1. Ce₁₅Al₄Tl₉Ir₃Rh (I4̄m2): ML-r²SCAN (remark: probably metallic, and in good metals electrons carry most of the heat) minimum lattice thermal conductivity κ_min 0.43 W m-1 K-1
2. La3Mn2Nb3O14 (R-3m): ML-r²SCAN+U minimum lattice thermal conductivity κ_min 1.4 W m-1 K-1
3. BeGeN₂ (Pna2₁): ML-r²SCAN minimum lattice thermal conductivity κ_min 2.5 W m-1 K-1
4. alpha-Be₃N₂: ML-r²SCAN minimum lattice thermal conductivity κ_min 3.1 W m-1 K-1
5. MgGa₂In (P4/mmm): ML-r²SCAN (remark: probably metallic, and in good metals electrons carry most of the heat) minimum lattice thermal conductivity κ_min 0.49 W m-1 K-1
6. Ni₅As₆SO₂₄ (R3): ML-r²SCAN+U minimum lattice thermal conductivity κ_min 1.4 W m-1 K-1
7. Cs3B8AuO2 (P21/c): ML-r²SCAN minimum lattice thermal conductivity κ_min 0.55 W m-1 K-1
8. SmNbO₄ (C2/c): ML-r²SCAN minimum lattice thermal conductivity κ_min 1.2 W m-1 K-1
9. NaV₃O₇ (P1): ML-r²SCAN minimum lattice thermal conductivity κ_min 1.3 W m-1 K-1
10. CoPd₇Si₈ (P1̄): ML-r²SCAN (remark: probably metallic, and in good metals electrons carry most of the heat) minimum lattice thermal conductivity κ_min 1.2 W m-1 K-1
11. Sr8MgCu7F32 (P-1): ML-r²SCAN minimum lattice thermal conductivity κ_min 1.0 W m-1 K-1
12. NbTa₄S₈ (P6₃/mmc): ML-r²SCAN (remark: probably metallic, and in good metals electrons carry most of the heat) minimum lattice thermal conductivity κ_min 0.9 W m-1 K-1
13. Ba₄ZnBi₈ (Pmm2): ML-r²SCAN+rVV10 (remark: probably metallic, and in good metals electrons carry most of the heat) minimum lattice thermal conductivity κ_min 0.27 W m-1 K-1
14. MnRh3Sb4 (Pm): ML-r²SCAN+rVV10 (remark: probably metallic, and in good metals electrons carry most of the heat) minimum lattice thermal conductivity κ_min 0.72 W m-1 K-1
15. Tm₂PdB₆ (Pbam): ML-r²SCAN (remark: probably metallic, and in good metals electrons carry most of the heat) minimum lattice thermal conductivity κ_min 1.7 W m-1 K-1
16. YAuIn2 (I4/mmm): ML-r²SCAN (remark: probably metallic, and in good metals electrons carry most of the heat) minimum lattice thermal conductivity κ_min 0.50 W m-1 K-1
17. Y2Pd3B6 (C2/m): ML-r²SCAN (remark: probably metallic, and in good metals electrons carry most of the heat) minimum lattice thermal conductivity κ_min 1.5 W m-1 K-1
18. LaYTi₂Te₂N₂ (R3̄m): ML-r²SCAN (remark: probably metallic, and in good metals electrons carry most of the heat) minimum lattice thermal conductivity κ_min 0.9 W m-1 K-1
19. CoNb₈ (P6̄2m): ML-r²SCAN (remark: probably metallic, and in good metals electrons carry most of the heat) minimum lattice thermal conductivity κ_min 0.83 W m-1 K-1
20. Sc6AsS5 (C2/m): ML-r²SCAN (remark: probably metallic, and in good metals electrons carry most of the heat) minimum lattice thermal conductivity κ_min 1.2 W m-1 K-1
21. V₄Zn₂Ga₃Ni₄Ge₃ (I4mm): ML-r²SCAN (remark: probably metallic, and in good metals electrons carry most of the heat) minimum lattice thermal conductivity κ_min 1.1 W m-1 K-1
22. WFeGa₄ (Immm): ML-r²SCAN (remark: probably metallic, and in good metals electrons carry most of the heat) minimum lattice thermal conductivity κ_min 1.0 W m-1 K-1
23. HoB₄ (P4/mbm): ML-r²SCAN (remark: probably metallic, and in good metals electrons carry most of the heat) minimum lattice thermal conductivity κ_min 2.0 W m-1 K-1
24. RaSeO₄ (P2₁/c): ML-r²SCAN minimum lattice thermal conductivity κ_min 0.62 W m-1 K-1
25. Li₂Cu₂TiS₄ (I4̄2m): ML-r²SCAN minimum lattice thermal conductivity κ_min 0.81 W m-1 K-1
26. Sc₃ZnGa₂ (P4/mmm): ML-r²SCAN (remark: probably metallic, and in good metals electrons carry most of the heat) minimum lattice thermal conductivity κ_min 0.9 W m-1 K-1
27. ScAgGa₂ (P4/mmm): ML-r²SCAN (remark: probably metallic, and in good metals electrons carry most of the heat) minimum lattice thermal conductivity κ_min 0.80 W m-1 K-1
28. SrCa₂Sb₂ (P3₂21): ML-r²SCAN+rVV10 minimum lattice thermal conductivity κ_min 0.44 W m-1 K-1
29. La₂TaAl₂VGa₂Rh₂ (P3): ML-r²SCAN (remark: probably metallic, and in good metals electrons carry most of the heat) minimum lattice thermal conductivity κ_min 0.67 W m-1 K-1
30. Zr₃AuS (Cmcm): ML-r²SCAN (remark: probably metallic, and in good metals electrons carry most of the heat) minimum lattice thermal conductivity κ_min 0.71 W m-1 K-1
31. CeIrAl₄Pt₂ (P4/mmm): ML-r²SCAN (remark: probably metallic, and in good metals electrons carry most of the heat) minimum lattice thermal conductivity κ_min 0.79 W m-1 K-1
32. YSiAl2 (Cmcm): ML-r²SCAN (remark: probably metallic, and in good metals electrons carry most of the heat) minimum lattice thermal conductivity κ_min 1.1 W m-1 K-1